Surrogate-model predictions

estimated r²SCAN+rVV10 run on WSi2 (101)/Zr2Si (211) interface finished: work of separation = 3.68 J/m²
estimated r²SCAN+rVV10 run on KLaO2 (10-14)/CaO (100) interface finished: work of separation = 0.54 J/m²